InAs0.125P0.875/In0.3125Al0.6875As on GaSb(110) was studied in ML-HSE06 + spin-orbit coupling, where its estimated E_g(first layer) equals 0.69 eV.

Ge4GaSnSb2 (I4/mmm) was studied in ML-DFT (r2SCAN), where its CIE 1976 lightness equals 90.1.